monoclinic Mg$_4$MnSe$_5$ in C2/m was studied in ML-r2SCAN, where its hole effective mass m$_p$* equals 1.0 m₀.
The (10-16) surface plane of hexagonal Pb$_3$Fe$_2$UO$_9$ in P6$_3$mc (from the bulk band edges) was studied in ML-HSE06, where its ionization potential equals 6.1 eV.
Zr4C2S in R-3m was studied in ML-r2SCAN, where its bulk modulus B$_0$ equals 153 GPa.
Se7Te in Fm-3m was studied in ML-r2SCAN, where its predicted E$_g$ equals 0.0 eV.